Surrogate-model predictions

| Crystal | Space group | Case | Functional | Remark | Result |
|---|---|---|---|---|---|
| zircon-type HfSiO4 | - | diffusion of interstitial W, charge state +1 | ML-hybrid DFT (HSE06) | - | migration barrier 1.11 eV |
| monoclinic HfO2 | P21/c, #14 | Ca–Ca complex (Ca(Hf)–Ca(Hf)) | ML-predicted hybrid DFT (HSE06) | - | binding energy (positive if they attract) (Ca_Hf(-2) + Ca_Hf(0) → Ca_Hf–Ca_Hf(-2)) 0.86 eV |
| GaN | - | O–La complex (O(N)–La(Ga)) | estimated hybrid DFT (HSE06) | - | binding energy (positive if they attract) (Fermi level at mid-gap) 0.56 eV |
| tetragonal rutile SnO2 | - | N–F complex (N(i)–F(i)) | ML-hybrid DFT (HSE06) | - | binding energy (positive if they attract) (F_i(-1) + N_i(+1) → F_i–N_i(0)) 1.11 eV |
| GaAs | - | Se–Cl complex (Se(As)–Cl(As)) | ML-estimated hybrid DFT (HSE06) | - | binding energy (positive if they attract) (between neutral defects) 0.31 eV |
| MgO | Fm-3m | C on Mg's site next to C on O's site | ML-estimated hybrid DFT (HSE06) | shallow levels aren't counted | transition level above valence band (+6/+4) 0.75 eV |
| InGaZnO4 | P2/m | Nb on Zn's site next to Ta on Zn's site, an ordered alloy | estimated hybrid DFT (HSE06) | - | binding energy (positive if they attract) (Nb_Zn(+3) + Ta_Zn(+3) → Nb_Zn–Ta_Zn(+6)) -1.95 eV |
| beta-Si3N4 | P63/m | Si on N's site next to interstitial Be | estimated hybrid DFT (HSE06) | shallow levels aren't counted | transition level above valence band (-1/-3) 5.56 eV |
| ZnTe | - | Be–Ti complex (Be(i)–Ti(Zn)) | estimated hybrid DFT (HSE06) | - | binding energy (positive if they attract) (Ti_Zn(0) + Be_i(0) → Ti_Zn–Be_i(0)) 0.36 eV |
| rhombohedral LiTaO3 | - | diffusion of interstitial Sn, charge state +2 | ML-DFT (r2SCAN) | - | migration barrier 1.56 eV |
| zinc blende Si0.5Ge0.5 | - | Pt–Ag complex (Pt(Ge)–Ag(Si)), chemically ordered alloy | surrogate hybrid DFT (HSE06) | shallow levels aren't counted | transition level above valence band (+1/0) 0.11 eV |
| zircon (ZrSiO4) | - | vacancy–Ti complex (V(O)–Ti(Zr)) | ML-estimated hybrid DFT (HSE06) | - | binding energy (positive if they attract) (Ti_Zr(0) + v_O(+1) → Ti_Zr–v_O(+1)) 0.98 eV |
| wurtzite BeO | P63mc | Y on Be's site next to a vacancy of Be | ML-predicted hybrid DFT (HSE06) | shallow levels aren't counted | transition level above valence band (-1/-3) 9.24 eV |
| 4H-SiC | P63mc, #186 | vacancy–Sc complex (V(C)–Sc(C)) | ML-hybrid DFT (HSE06) | - | binding energy (positive if they attract) (Sc_C(-1) + v_C(0) → Sc_C–v_C(-1)) 2.33 eV |
| bixbyite Y2O3 | - | diffusion of interstitial Mn, charge state +4 | ML-predicted hybrid DFT (HSE06) | - | migration barrier 1.64 eV |
| rutile GeO2 | P42/mnm, #136 | Cu–Hf complex (Cu(i)–Hf(Ge)) | ML-estimated hybrid DFT (HSE06) | - | binding energy (positive if they attract) (Hf_Ge(0) + Cu_i(+2) → Hf_Ge–Cu_i(+2)) 0.15 eV |
| 2H-MoS2 | - | Si–Si complex (Si(Mo)–Si(Mo)) | ML-hybrid DFT (HSE06) | - | binding energy (positive if they attract) (Fermi level at mid-gap) 0.28 eV |
| h-BN | P63/mmc | Ga on N's site next to interstitial H | ML-hybrid DFT (HSE06) | - | binding energy (positive if they attract) (Fermi level at the valence band's top) -0.13 eV |
| ceria (CeO2) | Fm-3m | Cd on Ce's site next to Ge on Ce's site | ML-predicted hybrid DFT (HSE06) | shallow levels aren't counted | transition level above valence band (-1/-2) 1.08 eV |
| cubic BAs | - | N–C complex (N(i)–C(As)) | estimated hybrid DFT (HSE06) | - | binding energy (positive if they attract) (C_As(-1) + N_i(-1) → C_As–N_i(-2)) 0.19 eV |
| AlAs | - | Ge–Be complex (Ge(Al)–Be(Al)) | ML-estimated hybrid DFT (HSE06) | - | binding energy (positive if they attract) (Be_Al(-1) + Ge_Al(+1) → Be_Al–Ge_Al(0)) 0.36 eV |
| InP | - | vacancy–La complex (V(In)–La(In)) | ML-hybrid DFT (HSE06) | - | binding energy (positive if they attract) (Fermi level at mid-gap) 0.46 eV |
| cuprite Cu2O | - | diffusion of interstitial N, charge state -1 | ML-estimated DFT (r2SCAN) | - | migration barrier 1.24 eV |
| alpha-Al2O3 | - | O–vacancy complex (O(i)–V(Al)) | estimated hybrid DFT (HSE06) | shallow levels aren't counted | transition level above valence band (0/-1) 1.45 eV |
| Si | - | Te–Ag complex (Te(Si)–Ag(Si)) | surrogate hybrid DFT (HSE06) | shallow levels aren't counted | transition level above valence band (+2/+1) 0.03 eV |
| ordered Hf0.5Zr0.5O2 | Pc, #7 | Fe–Li complex (Fe(i)–Li(Zr)), chemically ordered alloy | estimated hybrid DFT (HSE06) | - | binding energy (positive if they attract) (Li_Zr(-3) + Fe_i(+1) → Li_Zr–Fe_i(-2)) 1.47 eV |
| rock salt ZrN | - | N-vacancy-assisted migration of N-site Re | ML-estimated DFT (r2SCAN) | - | migration barrier 3.96 eV |
| 2H-WSe2 | P63/mmc, #194 | Fe–N complex (Fe(i)–N(Se)) | ML-estimated hybrid DFT (HSE06) | - | binding energy (positive if they attract) (N_Se(-1) + Fe_i(+1) → N_Se–Fe_i(0)) 0.76 eV |
| tetragonal ZrO2 | - | O-vacancy-assisted migration of O-site Si, charge state 0 | estimated DFT (r2SCAN) | - | migration barrier 2.23 eV |
| rutile (TiO2) | - | S–Ge complex (S(O)–Ge(Ti)) | surrogate hybrid DFT (HSE06) | - | binding energy (positive if they attract) (Ge_Ti(0) + S_O(+8) → Ge_Ti–S_O(+8)) 0.24 eV |
| bixbyite In2O3 | Ia-3 | B on In's site next to Cl on O's site | ML-hybrid DFT (HSE06) | - | binding energy (positive if they attract) (Fermi level at mid-gap) 0.91 eV |
| cubic CaF2 | - | Ni–S complex (Ni(i)–S(F)) | ML-predicted hybrid DFT (HSE06) | shallow levels aren't counted | transition level above valence band (+5/+3) 1.51 eV |